Estimated by a model fitted to DFT

Crystal	Method	Remark	Ideal work of separation [J/m^2]
tetragonal FePt(001) with an orthorhombic HfSi(001) overlayer	ML-estimated r2SCAN+rVV10	-	3.8
trigonal SrMg2Sb2(0001) with a trigonal ZrTe2(0001) overlayer	ML-estimated r2SCAN+rVV10	this method failed a lab check: work of separation	0.4
TiN(001) on HfGeO4(112) (scheelite structure)	ML-estimated r2SCAN+rVV10	this method failed a lab check: a work of adhesion's change between two substrates	2.3
cubic AlSb(111)B with a hexagonal TiB2(0001) overlayer	ML-estimated r2SCAN+rVV10	this method failed a lab check: work of separation	3.6
cubic InTe(100) with a cubic TiRu(110) overlayer	ML-estimated r2SCAN+rVV10	-	2.2
rutile-structured SnO2(100)/Zn(0001) interface	ML-estimated r2SCAN+rVV10	this method failed a lab check: a work of adhesion's change between two substrates	0.9
orthorhombic K2PtS2(011) with a cubic VIr3(100) overlayer	ML-estimated r2SCAN+rVV10	this method failed a lab check: work of separation	1.3
Immm Ti3B4(001) on I4/mmm In(101)	ML-estimated r2SCAN+rVV10	-	2.6
orthorhombic CaSnO3(010) with a cubic LaAlO3(110) overlayer	ML-estimated r2SCAN+rVV10	-	2.4
hexagonal Nb3Se4(10-10) with a cubic ZrRu(110) overlayer	ML-estimated r2SCAN+rVV10	-	2
SiO2(001) [I-42d] with a cubic C(110) overlayer	ML-estimated r2SCAN+rVV10	-	2.3
Fm-3m NbN(100) on P42/mnm Bi2MgO6(100)	ML-estimated r2SCAN+rVV10	this method failed a lab check: work of separation	4.5
hexagonal Tc(0001) with a TaN(11-20) [P-62m] overlayer	ML-estimated r2SCAN+rVV10	-	3.5
P21/c Ag2SiS3(001) on I4/mmm Na4OI2(001)	ML-estimated r2SCAN+rVV10	-	0.4
rhombohedral CaPdF6(11-20) with a tetragonal LaOBr(001) overlayer	ML-estimated r2SCAN+rVV10	-	0.5
hexagonal Tc(0001) with a cubic ZrC(100) overlayer	ML-estimated r2SCAN+rVV10	-	3.4